Estimates for ideal, clean interfaces

Crystal	Theory	Remark	W_sep [J/m²]
P63/mmc WB2(0001) on P4/mbm Ta3B2(111)	surrogate r2SCAN+rVV10	-	5.66
V3Si(110) deposited on Yb(111)	surrogate r2SCAN+rVV10	-	2.62
LuMg(100) deposited on Nb3Au(111)	surrogate r2SCAN+rVV10	-	3.3
TiGa3(101) deposited on Tm(0001)	surrogate r2SCAN+rVV10	-	3.1
ThRh3(111) deposited on hexagonal BN(0001)	surrogate r2SCAN+rVV10	this method failed a lab check: work of separation	0.58
TiB2(10-11) deposited on SrHg(100)	surrogate r2SCAN+rVV10	-	1.99
Mn2Au(001) deposited on TaGe2(0001)	surrogate r2SCAN+rVV10	-	3.07
Cr3C(011) deposited on Bi2GeO5(110)	surrogate r2SCAN+rVV10	this method failed a lab check: work of separation	2.54
Zr(10-11) deposited on SrBi2O4(100)	surrogate r2SCAN+rVV10	this method failed a lab check: work of separation	2.49
LuRh2(111) deposited on SrMg(111)	surrogate r2SCAN+rVV10	-	2.76
HfSiO4(110) deposited on MgV2O6(001)	surrogate r2SCAN+rVV10	-	1.16
Ca(110) deposited on Tm(0001)	surrogate r2SCAN+rVV10	-	1.49
BaNb7O9(001) deposited on ZrB2(10-11)	surrogate r2SCAN+rVV10	-	1.82
Re(0001) on NbSi2(0001) (C40 structure)	surrogate r2SCAN+rVV10	this method has passed no lab check, and failed one on pairs that react	4.54
Y2BiO2(001) deposited on FePt(001)	surrogate r2SCAN+rVV10	-	3.23
fcc Co(111) deposited on Sm2O2S(0001)	surrogate r2SCAN+rVV10	this method failed a lab check: work of separation	1.72